Sr3SnS (Pm-3m), S vacancy hopping, path: the easiest / ML-r²SCAN+rVV10 on a learned potential's paths / migration energy ΔEm: 3.0 eV
NaZn2InTe4 (Pmn2_1), (101) face, from the bulk band edges / ML-HSE06 / ionization potential (IP): 5.5 eV
BaAu4In2Al (R-3m) / ML-r2SCAN / plasma frequency ωp: 5.1 eV
Dy7Ti2S10 (Fm-3m), (111) face / ML-r2SCAN / electron work function: 3.7 eV
BaZnInGe2N5 (P-1) / ML-r2SCAN / directionally averaged lattice thermal conductivity κl at room temperature for a monoisotopic composition (Peierls–Boltzmann equation, r2SCAN): 6 W m⁻¹ K⁻¹
Ti6CSe2 (C2/m) / ML-r2SCAN / estimated band-gap energy: 0.0 eV
PH6C10N4F5 (Pmm2) / ML-r²SCAN+rVV10 / bulk modulus: 17 GPa
Nb2GaC(0001) on top of KBr(100) / ML-r²SCAN+rVV10 with HSE06 band edges (remark: this method failed a lab check) / n-type barrier height: 0.8 eV
LaMnIn2 (Cmcm), neutral In monovacancy (V_In), In-rich limit / ML-r2SCAN / energy of formation: 1.5 eV
amorphous As26Si12Sb13Se49 / ML-HSE06 (remark: a learned potential made the glass) / estimated electronic band gap ignoring tail states: 2.2 eV
Ni(111)/CaTiO3(100) / ML-r²SCAN+rVV10 with HSE06 band edges / n-type barrier height: 0.2 eV
In0.5625Al0.4375As/In0.25Ga0.75As0.5Sb0.5 heterostructure, coherently strained to (110)-oriented InP / ML-HSE06 + SOC (remark: this method failed a lab check) / VBM of the first layer relative to the second layer: -0.7 eV
NaBaHfSbS6 (P21/m) / ML-HSE06 / estimated band-gap energy: 1.2 eV
amorphous Ge30As7Te55S8 / ML-r2SCAN (remark: a learned potential made the glass) / static k value: 23
KNpO2(CO3) (Pmn2_1) / ML-r²SCAN and HSE06 / high-frequency dielectric constant ε∞: 2.7
LuAgS2 (P2_12_12_1), neutral S monovacancy (V_S), S-rich limit / ML-r²SCAN+rVV10 / energy of formation: 2.8 eV
Al0.3125Ga0.6875As/In0.125Al0.625Ga0.25P heterostructure, coherently strained to (001)-oriented GaP0.625Sb0.375 / ML-HSE06 + SOC (remark: this method failed a lab check) / VBM of the first layer relative to the second layer: 0.5 eV
Ba3CaGeN4 (Cc), (010) surface / ML-r2SCAN / ionization potential (IP): 1.9 eV
GeF (F-43m), temperature: 300 / ML-r2SCAN / directionally averaged lattice thermal conductivity κl at room temperature for a monoisotopic composition (Peierls–Boltzmann equation, r2SCAN): 1.6 W m⁻¹ K⁻¹
K3Nb2Fe4Te9W9 (P63/m) / ML-r²SCAN+rVV10 / estimated band-gap energy: 0.0 eV
Rh(001)/La2SiO5(100) / ML-r²SCAN+rVV10 with HSE06 band edges / n-type barrier height: 3.1 eV
BaPd2SnAs (I4/mmm) / ML-r2SCAN / ρ(300 K): 26 μΩ cm
KLaFe(CN)6 (P-31c), (10-12) face, from the bulk band edges / ML-HSE06 / ionization potential (IP): 6.8 eV
Ge(110) covered by HfH2 / ML-r²SCAN with HSE06 band edges (remark: this method failed a lab check) / n-type barrier height: 0.5 eV